# A fitted model's guesses for possibly hypothetical materials (not calculations)

We ran ML-r2SCAN on PdPtCuAl (F-43m) and found that its ω_p is 7.04 eV. When Sc4RhPt2Zn (R-3m) is calculated with ML-r2SCAN, the ω_p is 4.72 eV. When Ba2CaAl2In2 (R-3m) is calculated with ML-r2SCAN, the ω_p is 1.99 eV. We ran ML-r2SCAN on PaIr3B2 (I4/mcm) and found that its ω_p is 3.35 eV. When Cr3TiC4 (Pm-3m) is calculated with ML-r2SCAN, from the Fermi surface, the direction-averaged plasma frequency is 4.26 eV. When Al2GaBi (P21/m) is calculated with ML-r2SCAN+rVV10, the ω_p is 7.24 eV. When Zr6Al4GaIr2 (P-6m2) is calculated with ML-r2SCAN, the ω_p is 2.75 eV. When Ti2Cr2C3 (R-3m) is calculated with ML-r2SCAN, the ω_p is 2.58 eV. We ran ML-r2SCAN on PtCuBe4 (F-43m) and found that its ω_p is 5.19 eV. When Hf3Ta3Ni8Pt16W6 (C2/m) is calculated with ML-r2SCAN, the ω_p is 2.59 eV. When KY6Zr3Te4As4 (P3m1) is calculated with ML-r2SCAN, the ω_p is 2.26 eV. When Mg2Zr10Ta3Nb5V8W12 (P-4m2) is calculated with ML-r2SCAN, the ω_p is 2.86 eV. When Zr6MoBi2 (P-62m) is calculated with ML-r2SCAN, the ω_p is 2.07 eV. When Y3Rh4P4 (Immm) is calculated with ML-r2SCAN, the ω_p is 2.86 eV. When NdNb6N10 (Fm-3m) is calculated with ML-r2SCAN, the ω_p is 2.79 eV. We ran ML-r2SCAN on LaYZn2Mg2 (P-3m1) and found that its ω_p is 3.49 eV.